Machine-learning estimates, not calculations

Q: What does surrogate HSE06 give for a single Ge atom replacing Be immediately neighbouring the V_O defect in wurtzite BeO in P63mc?
A: The equilibrium binding energy at mid-gap is 3.18 eV.

Q: What does ML-HSE06 give for a nearest-neighbor pair of sodium in place of one molybdenum atom and aluminum substituting for molybdenum in bulk 2H-MoS2?
A: The neutral-state association energy is 1.05 eV.

Task: estimate the ML-estimated HSE06 result for a nearest-neighbor pair of zinc on the zirconium site and a Ba_Hf substitution in HfZrO4 in Pc (an ordered alloy).
Answer: binding energy of the -2 complex 1.39 eV

Q: What does ML-predicted HSE06 give for B at a Ga site paired with a Li atom at an interstitial site in β-Ga2O3?
A: The binding energy of the +2 complex is 0.16 eV.

Q: What does surrogate HSE06 give for the Cr interstitial in the first coordination shell of a single Se atom replacing Si in diamond cubic Si?
A: The binding energy of the pair in charge state +1 is 0.87 eV.

Task: estimate the surrogate HSE06 result for the first-neighbour pair formed by substitutional S on the O site and Ag at a site normally held by In in bixbyite In2O3.
Answer: stabilization energy of the pair in Ag_In(0) + S_O(+2) → Ag_In–S_O(+2) 3.19 eV

Task: estimate the estimated HSE06 result for a Zr_Hf substitution next to a Hf_i interstitial in monoclinic HfO2 in P21/c.
Answer: Fermi-level-dependent binding energy at the conduction band's bottom 0.54 eV

Task: estimate the ML-predicted HSE06 result for the nearest-neighbour configuration of substitutional La on the C site and the Ca-on-Si substitution in 4H-SiC in P63mc.
Answer: binding energy (positive if they attract) (Ca_Si(-2) + La_C(+1) → Ca_Si–La_C(-1)) 2.54 eV

Q: What does estimated HSE06 give for a nearest-neighbor pair of Zn replacing a Ge atom and Bi substituting for Ge in diamond-cubic Ge in Fd-3m?
A: The binding energy of the pair in charge state -1 is 0.8 eV.

Q: What does ML-predicted HSE06 give for a complex of substitutional Nb on the Hf site and P occupying one Si site at nearest-neighbour separation in zircon-type HfSiO4?
A: The binding energy of the -4 complex is 0.06 eV.

Task: estimate the ML-predicted HSE06 result for substitutional chlorine on the arsenic sublattice next to a selenium atom occupying an arsenic site in CuAu-I ordered InGaAs2 in P-4m2 (an ordered alloy).
Answer: E_B (neutral) 0.22 eV

Task: estimate the ML-estimated HSE06 result for Cd on Ga's site next to interstitial Cu in wurtzite GaN.
Answer: charge-conserving binding energy for Cd_Ga(-1) + Cu_i(+2) → Cd_Ga–Cu_i(+1) 1.32 eV